Surrogate-model predictions

a film of R32 Ni3S2(10-11) on P63mc CdS(10-10) was studied in ML-r2SCAN+rVV10 (remark: this method failed a lab check: work of separation), where its work of separation per unit area equals 0.86 J/m².

Within ML-r2SCAN+rVV10, a film of Pnma Cr3C2(101) on Pm-3m NiAl(110) is found to have a work of separation per unit area of 3.81 J/m².

Within ML-r2SCAN+rVV10, a film of I4/mmm NbGa3(101) on P42/mmc PtS(112) (remark: this method failed a lab check: work of separation) is found to have a work of separation per unit area of 2.53 J/m².

a film of Fd-3m TiW(100) [bcc (100)] on P-3m1 CaCd2P2(0001) was studied in ML-r2SCAN+rVV10 (remark: this method failed a lab check: work of separation), where its work of separation per unit area equals 2.15 J/m².

Within ML-r2SCAN+rVV10, a film of P63/mmc TlInS2(0001) on R3m InSe(0001) is found to have a work of separation per unit area of 0.22 J/m².

a film of Pm-3n V3Sn(110) on Pm-3m VTc(110) was studied in ML-r2SCAN+rVV10, where its work of separation per unit area equals 5.31 J/m².

a film of Cmcm ZrSi2(001) on I41md TaP(001) was studied in ML-r2SCAN+rVV10, where its work of separation per unit area equals 3.99 J/m².

a film of P4/mmm MnGa(001) on P63/mmc Pt2Si3(10-10) was studied in ML-r2SCAN+rVV10, where its work of separation per unit area equals 3.15 J/m².

Within ML-r2SCAN+rVV10, a Cu3Au(111)/rock salt-structured HfC(001) stack (remark: this method has passed no lab check, and failed one on pairs that react) is found to have an interface separation energy of 2.34 J/m².

a film of Fm-3m VN(100) on I41md TaAs(001) was studied in ML-r2SCAN+rVV10, where its work of separation per unit area equals 2.99 J/m².

Within ML-r2SCAN+rVV10, a film of Cmcm YGe(111) on I41/amd YSi2(001) is found to have a work of separation per unit area of 1.9 J/m².

Within ML-r2SCAN+rVV10, a film of Fd-3m YPt2(110) on I4mm BaSrTi2O6(100) [perovskite (110)] (remark: this method failed a lab check: work of separation) is found to have a work of separation per unit area of 1.93 J/m².

Within ML-r2SCAN+rVV10, a Ni(111)/B-terminated aluminium diboride-structured ScB2(0001) stack (remark: this method has passed no lab check, and failed one on pairs that react) is found to have an interface separation energy of 5.41 J/m².

a film of Fm-3m Mg2Si(110) on Pnma CaSnO3(100) was studied in ML-r2SCAN+rVV10, where its work of separation per unit area equals 1.98 J/m².

a film of Pm-3m TmMg(100) on P42/nmc HfO2(100) was studied in ML-r2SCAN+rVV10 (remark: this method failed a lab check: work of separation), where its work of separation per unit area equals 1.99 J/m².

P6/mmm LaCu2(0001) on R-3 BiI3(01-12) was studied in ML-r2SCAN+rVV10 (remark: this method failed a lab check: work of separation), where its work of separation per unit area equals 2.02 J/m².

Within ML-r2SCAN+rVV10, a RuAl(110)/rock salt-structured HfC(001) stack (remark: this method has passed no lab check, and failed one on pairs that react) is found to have an interface separation energy of 3.14 J/m².

Within ML-r2SCAN+rVV10, P63/mmc Os(0001) on Pnma YScO3(110) (remark: this method failed a lab check: work of separation) is found to have a work of separation per unit area of 1.68 J/m².

Within ML-r2SCAN+rVV10, a film of I4/mcm Hf2Ge(101) on P63/mmc Zr(0001) is found to have a work of separation per unit area of 3.47 J/m².

Within ML-r2SCAN+rVV10, a film of Pnnm Pd2B(101) on I41md TaP(101) is found to have a work of separation per unit area of 2.87 J/m².

a film of F-43m ZnS(100) on I4/mmm Sr4As2O(001) was studied in ML-r2SCAN+rVV10, where its work of separation per unit area equals 1.1 J/m².

a film of Fd-3m LuIr2(111) on Cmcm ZrGe2(010) was studied in ML-r2SCAN+rVV10, where its work of separation per unit area equals 3.82 J/m².

a film of P4/nmm Ta2Se(001) on I-42d AgGaSe2(110) was studied in ML-r2SCAN+rVV10 (remark: this method failed a lab check: work of separation), where its work of separation per unit area equals 0.35 J/m².

Fm-3m ThP(100) on C2/m Al2O3(100) was studied in ML-r2SCAN+rVV10 (remark: this method failed a lab check: work of separation), where its work of separation per unit area equals 0.57 J/m².